Estimates from a network trained on simulations for materials that may not exist (not first-principles results).

| formula | symmetry | functional | conduction-band effective mass [mₑ] |
|---|---|---|---|
| Al₃O₃₀P₆Sb₂Sn₃V₂ | P2 | ML-r2SCAN+U | 4.5 |
| Ca2In4As3P | P3m1 | ML-r2SCAN+rVV10 | 0.110 |